{"formula": "Fr2Ba3La6NpO15", "sg": "Cmc21", "xc": "ML-HSE06", "predicted VBM–CBM gap [eV]": 3.08}
{"formula": "Zn6Si4HgAs14", "sg": "#61", "xc": "ML-HSE06", "predicted VBM–CBM gap [eV]": 1.30}
{"formula": "SrMg2MoN4", "sg": "#31", "xc": "ML-GW (G0W0@r2SCAN)", "predicted VBM–CBM gap [eV]": 4.20}
{"formula": "RbP2Au3", "sg": "#166", "xc": "ML-evGW0", "predicted VBM–CBM gap [eV]": 1.27}
{"formula": "Rb3LaCl6", "sg": "#148", "xc": "ML-HSE06", "predicted VBM–CBM gap [eV]": 6.59}
{"formula": "Li5ZrMn5AgO8", "sg": "#13", "xc": "an ML model of an optimally tuned hybrid", "predicted VBM–CBM gap [eV]": 1.42}
{"formula": "Se8H14O8", "sg": "#2", "xc": "ML-HSE06", "predicted VBM–CBM gap [eV]": 2.53}
{"formula": "Li2PbSe3", "sg": "#36", "xc": "ML-HSE06", "predicted VBM–CBM gap [eV]": 1.50}